* KInCr$_2$O$_8$ [C2/m]: ML-r2SCAN hole effective mass 3.07 mₑ
* SbAs$_2$IrO$_6$ [Fdd2]: ML-r2SCAN hole effective mass 2.21 mₑ
* C$_{24}$H$_{16}$Cd$_2$N$_{18}$ [P-1]: ML-r2SCAN+rVV10 hole effective mass 10.1 mₑ
* RbY$_9$Ir$_4$O$_{24}$ [P2$_1$2$_1$2]: ML-r2SCAN hole effective mass 15.7 mₑ
* K$_7$Mn$_8$TlBr$_{24}$ [C2/m]: ML-r2SCAN+U+rVV10 hole effective mass 5.2 mₑ
* Sr$_2$SiSe$_4$ [Pmmm]: ML-r2SCAN+rVV10 hole effective mass 1.06 mₑ
* C$_6$H$_{13}$NO$_4$ [P2/c]: ML-r2SCAN+rVV10 hole effective mass 7.2 mₑ
* BiZnInS$_4$ [Imma]: ML-r2SCAN hole effective mass 0.71 mₑ
* Be$_4$As$_2$S [P-4m2]: ML-r2SCAN+rVV10 hole effective mass 0.38 mₑ
* Cs$_3$ScV$_2$O$_8$ [P-3m1]: ML-r2SCAN hole effective mass 4.1 mₑ
* K9Rb3Al8P12 [P2]: ML-r2SCAN+rVV10 hole effective mass 1.85 mₑ
* PtH$_2$Cl$_6$ [C2/c]: ML-r2SCAN+rVV10, averaged at 300 K avg. m$_h$* 4.1 mₑ
* Cd$_2$Zn$_2$Te$_3$Se [C2]: ML-r2SCAN+rVV10 hole effective mass 0.51 mₑ
* MgSeO$_4$ [C2/c]: ML-r2SCAN hole effective mass 3.9 mₑ
* RhF$_2$ [Cmce]: ML-r2SCAN+rVV10 hole effective mass 2.73 mₑ
* K$_2$Cd$_3$F$_8$ [C2/m]: ML-r2SCAN hole effective mass 9.7 mₑ
* RaZrO$_3$ [P4/ncc]: ML-r2SCAN hole effective mass 2.26 mₑ
* BiAsO3 [P2221]: ML-r2SCAN+rVV10 hole effective mass 2.12 mₑ
* BiAl2Se4 [C2/m]: ML-r2SCAN hole effective mass 0.87 mₑ
* Mn$_{13}$Si$_2$I$_{24}$ [P-3]: ML-r2SCAN+U hole effective mass 2.87 mₑ
* K$_8$Gd$_3$Y$_2$Np$_3$O$_{24}$ [Cm]: ML-r2SCAN hole effective mass 6.3 mₑ
* Gd$_3$Sc$_{13}$O$_{24}$ [C2]: ML-r2SCAN hole effective mass 6.7 mₑ
* CsK$_3$Rb$_2$B$_6$Br$_{24}$ [R-3]: ML-r2SCAN+rVV10 hole effective mass 10.2 mₑ
* Cs$_6$Si$_2$NiTeSe$_7$ [P1]: ML-r2SCAN+rVV10 hole effective mass 10.7 mₑ
* HgZn$_3$Te$_4$ [Pmn2$_1$]: ML-r2SCAN hole effective mass 0.54 mₑ
* Sr$_2$TaMoO$_6$ [P2$_1$/c]: ML-r2SCAN+U hole effective mass 2.89 mₑ
* Rb$_2$CeP$_2$S$_7$ [C2]: ML-r2SCAN+rVV10 hole effective mass 26.6 mₑ
* LiMgNiMoO4 [I-4m2]: ML-r2SCAN+U hole effective mass 3.04 mₑ
* Na$_3$ReO$_5$ [P3$_1$21]: ML-r2SCAN hole effective mass 27.4 mₑ
* La$_3$SiAsO$_9$ [Pmm2]: ML-r2SCAN hole effective mass 4.0 mₑ
* NaCdBSe3 [Cc]: ML-HSE06 with spin-orbit coupling where it matters, averaged at 300 K, over all directions average effective mass of holes with the HSE06 hybrid functional 1.08 mₑ
* ZnInGaS$_2$Se$_2$ [P1]: ML-r2SCAN+rVV10 hole effective mass 0.79 mₑ